Estimates, from a fitted model

For each compound: ML-estimated band gap [eV]; ML-estimated θ_D [K]; ML-estimated optical dielectric constant
Rb3TaFe6Cu3S13 is 1.0 233 6.1
ScTlZnO$_{3}$ is 3.0 320 5.0
Cr0.6Ba0.4VS3 (Cmc21) is 0.42 324 10
Sr$_{1.32}$La$_{0.68}$FeSbO$_{6}$ is 2.0 462 4.2
Cs2SnI5.34Cl0.66 is 1.3 101 4.5
PrGdS$_{3}$ is 2.1 280 7.3
LiZn$_{0.99}$Cd$_{0.01}$PS$_{4}$ is 3.3 303 4.7
Dy$_{5}$As$_{2}$S$_{9}$Cl$_{3}$ is 2.3 246 5.8
TbCd$_{3}$As$_{3}$ is 0.51 226 14
SrTi(VO$_{4}$)$_{2}$ (C2/m) is 2.4 426 4.3
CsSn0.8Ge0.2Br3 is 1.9 135 5.3
Sn$_{2}$SbSe$_{2}$I$_{2.94}$Cl$_{0.06}$ (Cmcm) is 1.5 140 10
Zn0.52Mn0.48Ga2Se4 is 2.4 241 6.5
CsTl$_{3}$Ag$_{3}$Te$_{13}$ is 0.59 128 14
Y$_{1.86}$In$_{0.14}$O$_{3}$ (Ia-3) is 5.5 484 3.6
NdS$_{2}$SbO is 1.4 251 11